Na–GaAs(110) interface by ML-r2SCAN -> interface energy -0.64 J/m^2
NiAl on GaP(110) by ML-r2SCAN -> interface energy 1.29 J/m^2
CuTe–BP(001) interface by ML-r2SCAN -> interface energy 0.85 J/m^2
WRh₃–α-Ga₂O₃(0001) interface by ML-r2SCAN -> interface energy 2.17 J/m^2
Nb₃Ga₂–AlP(110) interface by ML-r2SCAN -> interface energy 1.12 J/m^2
Ti₂AlN–InGaAs₂(110) interface by ML-r2SCAN -> interface energy -0.42 J/m^2
LaGa2 on GaN(000-1) by ML-r2SCAN -> interface energy 1.12 J/m^2
MoIr3 on ZnS(110) by ML-r2SCAN -> interface energy 1.93 J/m^2
WGe₂–BP(001) interface by ML-r2SCAN -> interface energy 1.55 J/m^2
Pd₂Si–GaAs(110) interface by ML-r2SCAN -> interface energy 1.02 J/m^2
CuGa₂–SiGe(110) interface by ML-r2SCAN -> interface energy 0.76 J/m^2
MoRh₃–AlN(0001) interface by ML-r2SCAN -> interface energy 2.29 J/m^2
TiGe2 on AlGaAs2(110) by ML-r2SCAN -> interface energy 1.02 J/m^2
IrSn₂–ZnS(001) interface by ML-r2SCAN -> interface energy 1.08 J/m^2
PtZn–Ge(111) interface by ML-r2SCAN -> interface energy 0.60 J/m^2
Sc₂Pt–β-Ga₂O₃(001) interface by ML-r2SCAN -> interface energy -4.26 J/m^2
NbZn3 on InAlAs2(110) by ML-r2SCAN -> interface energy 1.00 J/m^2
RuAl–Si(110) interface, with segregated Ga by ML-r2SCAN -> interface energy 0.14 J/m^2
GdSi₂–GaSb(110) interface by ML-r2SCAN -> interface energy -0.13 J/m^2
VAu2 on AlAs(001) by ML-r2SCAN -> interface energy 0.70 J/m^2
PtTe–InAlP₂(001) interface by ML-r2SCAN -> interface energy 0.49 J/m^2
IrSn₂–AlGaSb₂(001) interface by ML-r2SCAN -> interface energy 0.67 J/m^2
α-FeSi₂–3C-SiC(110) interface by ML-r2SCAN -> interface energy 2.38 J/m^2
Pd₂B–N-terminated diamond(110) interface by ML-r2SCAN -> interface energy 5.07 J/m^2